## lanthanum magnesium titanium aluminum oxide glass (La0.52Mg0.22Ti0.19Al0.07O1.485)
ML-r2SCAN with HSE06's shift results
remark: a learned potential made the glass; this method failed a lab check
predicted Tauc band gap: 4.71 eV

## RbNa2BO3 (Pmmn), Bi substituting for O, growth conditions most conducive to defect formation
ML-r2SCAN with HSE06 band edges results
remark: further charges may be stable
E_form (EF at midgap): 3.37 eV

## La4Rh3/β-Ga2O3(-201) stack
ML-r2SCAN with HSE06 band edges results
remark: this method failed a lab check
n-type Schottky barrier: -0.23 eV

## Ca2InCoO5 (Imma), (001) surface
an ML model of the study of adsorption in HSE06+D4 (starting from r2SCAN's structures) results
adsorption energy ΔE_F calculated with HSE06+D4: -0.07 eV

## SiO2(101) (P41212) deposited on Zn(0001)
ML-r2SCAN+rVV10 results
remark: this method failed a lab check
work of separation (WoS): 1.47 J/m²

## SiAlScON glass (22.6 at.% Si, 11.3 at.% Al, 2.5 at.% Sc, 59.2 at.% O and 4.5 at.% N)
an ML model of a learned potential results
ρ_mass: 2.52 g/cm3

## NbO/In2AsP(001) stack
ML-r²SCAN results
specific interfacial energy: -0.33 J/m²

## Ba2YbSbO6 (Fm-3m)
ML-r²SCAN results
remark: without LO-TO splitting
highest optical phonon frequency at Γ: 746 1/cm